Estimates, from a fitted model

Columns: ML-estimated mean atomic volume [Å³]; ML-estimated bulk modulus [gigapascals]; ML-estimated Debye temperature [K]; ML-estimated melting point T_m [K]
CdAgClO: 18.32 62 186 1000
NbBiSe₂O₈: 14.48 45.7 310 1000
NaLi₆BiO₆: 10.09 74 513 1200
Mn₀.₀₄₃Co₀.₈₁₇Te: 19.80 61 231 1100
SrB₂S₃Cl₂: 22.3 26.2 244 790
Gd₃H₉AuN₃Cl₁₂: 17.72 23.9 201 620
InH₆C₅Cl₂O₁₁: 12.19 16.7 278 520
SrC₅O₅N₂H₄: 10.84 24.2 330 660
Ga2Ag2GeSe6 [Cc]: 24.3 39.8 202 1000
Ca4Si4Ge4C4ClS28: 23.5 23.7 255 850
As2H10Te2O13: 10.58 30.6 311 610
In(HO)₃: 8.93 61 407 890
MoH₅C₃S₃Cl₄: 16.92 12.0 209 450
Ni4As2O9: 10.46 156 536 1800
Sr₃B₂Br₂O₅: 17.90 52 289 1500
Yb₁₂Mn: 37.3 20.3 123 920